Estimated by a model fitted to DFT

antiferrodistortive SrTiO3, defect pair of a sodium interstitial and titanium-site lithium by ML-estimated HSE06 hybrid DFT → binding energy (positive if they attract) (Fermi level at the host's own trapped hole's level) 0.37 eV
C-type Sc2O3, defect pair of a beryllium interstitial and scandium-site silver by ML-predicted HSE06 hybrid DFT → binding energy (positive if they attract) (between neutral defects) 7.92 eV
wurtzite GaN, defect pair of the gallium vacancy and gallium-site antimony by ML-estimated HSE06 hybrid DFT (remark: shallow levels aren't counted) → transition level below conduction band (0/-1) 1.58 eV
monoclinic ordered Hf0.5Zr0.5O2 (space group Pc), defect pair of hafnium-site scandium and oxygen-site arsenic, an ordered alloy by estimated HSE06 hybrid DFT → binding energy (positive if they attract) (As_O(+7) + Sc_Hf(-1) → As_O–Sc_Hf(+6)) 2.01 eV
cubic Y2O3 (space group Ia-3), defect pair of oxygen-site fluorine and yttrium-site carbon by estimated HSE06 hybrid DFT (remark: shallow levels aren't counted) → transition level above valence band (-3/-4) 4.91 eV
monoclinic HfO2 (space group P2_1/c), defect pair of an oxygen self-interstitial and hafnium-site barium by surrogate HSE06 hybrid DFT (remark: shallow levels aren't counted) → transition level above valence band (+1/0) 0.84 eV
β-Ga2O3 (space group C2/m), interstitial tantalum (Ta_i) diffusion, +2 charge state by estimated HSE06 hybrid DFT → migration barrier 1.24 eV
h-BN (space group P63/mmc), As on N's site next to B on N's site by ML-HSE06 hybrid DFT → binding energy (positive if they attract) (As_N(+1) + B_N(+1) → As_N–B_N(+2)) 1.69 eV
diamond-cubic Ge (space group Fd-3m), Bi on Ge's site next to H on Ge's site by ML-estimated HSE06 hybrid DFT → binding energy (positive if they attract) (Fermi level at the conduction band's bottom) 1.24 eV
cubic MgO (space group Fm-3m), defect pair of oxygen-site nitrogen and magnesium-site iron by ML-predicted HSE06 hybrid DFT → binding energy (positive if they attract) (Fe_Mg(+1) + N_O(-1) → Fe_Mg–N_O(0)) 1.45 eV
wurtzite AlN (space group P63mc), Fe on Al's site next to Sc on Al's site by estimated HSE06 hybrid DFT (remark: shallow levels aren't counted) → transition level below conduction band (+1/0) 5.11 eV
zincblende AlAs, defect pair of a fluorine interstitial and aluminum-site tantalum by estimated HSE06 hybrid DFT → binding energy (positive if they attract) (between neutral defects) 1.85 eV
β-SiC, defect pair of silicon-site sulfur and carbon-site oxygen by ML-HSE06 hybrid DFT → binding energy (positive if they attract) (Fermi level at the valence band's top) -1.53 eV
zincblende ZnTe (space group F-43m), diffusion of the Nb_Zn-V_Zn complex, -2 charge state by ML-estimated r2SCAN meta-GGA → migration barrier 1.43 eV
sinoite (Si2N2O), defect pair of a nitrogen-on-oxygen antisite and nitrogen-site arsenic by estimated HSE06 hybrid DFT (remark: shallow levels aren't counted) → transition level above valence band (+3/+2) 0.13 eV
zinc-blende InP (space group F-43m), Be on In's site next to Fe on In's site by surrogate HSE06 hybrid DFT (remark: shallow levels aren't counted) → transition level below conduction band (0/-1) 1.14 eV
zinc-blende GaAs (space group F-43m), C on Ga's site next to Sr on Ga's site by estimated HSE06 hybrid DFT → binding energy (positive if they attract) (C_Ga(+1) + Sr_Ga(-1) → C_Ga–Sr_Ga(0)) 0.91 eV
monoclinic ZrO2 (space group P2_1/c), diffusion of the Mn_Zr-V_Zr complex, -1 charge state by surrogate r2SCAN meta-GGA → migration barrier 2.87 eV
hexagonal La2O3 (space group P-3m1), defect pair of lanthanum-site zirconium and lanthanum-site scandium by ML-HSE06 hybrid DFT (remark: shallow levels aren't counted) → transition level above valence band (+2/+1) 0.48 eV
θ-Al2O3 (space group C2/m), diffusion of the Si_O-V_O complex, neutral by ML-estimated r2SCAN meta-GGA → migration barrier 3.32 eV
α-quartz SiO2, defect pair of a carbon interstitial and oxygen-site arsenic by surrogate HSE06 hybrid DFT → binding energy (positive if they attract) (As_O(0) + C_i(+1) → As_O–C_i(+1)) 3.62 eV
CaF2 (space group Fm-3m), Hf migration by the vacancy mechanism, fluorite-type, on Ca's site, paired with a vacancy of Ca, charge 0 by ML-estimated HSE06 hybrid DFT → migration barrier 2.84 eV
diamond-cubic Si (space group Fd-3m), diffusion of the Pt_Si-V_Si complex, +1 charge state by ML-r2SCAN meta-GGA → migration barrier 1.37 eV
α-quartz GeO2 (space group P3121), K on Ge's site next to Si on Ge's site by ML-HSE06 hybrid DFT → binding energy (positive if they attract) (K_Ge(0) + Si_Ge(0) → K_Ge–Si_Ge(0)) 0.86 eV
beta-Si3N4 (space group P6_3/m), defect pair of silicon-site manganese and silicon-site germanium by ML-HSE06 hybrid DFT → binding energy (positive if they attract) (Ge_Si(0) + Mn_Si(-2) → Ge_Si–Mn_Si(-2)) -0.04 eV
zincblende ZnS (space group F-43m), diffusion of the Be_Zn-V_Zn complex, -2 charge state by ML-r2SCAN meta-GGA → migration barrier 1.6 eV
zircon (ZrSiO4), defect pair of zirconium-site indium and silicon-site beryllium by ML-predicted HSE06 hybrid DFT → binding energy (positive if they attract) (Be_Si(+1) + In_Zr(-1) → Be_Si–In_Zr(0)) 0.81 eV
GaSb (space group F-43m), Ru migration by the interstitial mechanism, zinc-blende, charge 0 by ML-predicted r2SCAN meta-GGA → migration barrier 0.8 eV
ceria (CeO2) (space group Fm-3m), Cl on O's site next to interstitial Fe by ML-HSE06 hybrid DFT (remark: shallow levels aren't counted) → transition level below conduction band (+7/+5) 3.42 eV
rutile TiO2 (space group P4_2/mnm), defect pair of titanium-site silicon and titanium-site antimony by surrogate HSE06 hybrid DFT (remark: shallow levels aren't counted) → transition level above valence band (+2/+1) 0.28 eV
wurtzite BeO (space group P6_3mc), interstitial bromine (Br_i) diffusion, -1 charge state by surrogate r2SCAN meta-GGA → migration barrier 1.82 eV
α-SnO, defect pair of tin-site potassium and tin-site beryllium by estimated HSE06 hybrid DFT → binding energy (positive if they attract) (Fermi level at the valence band's top) 0.83 eV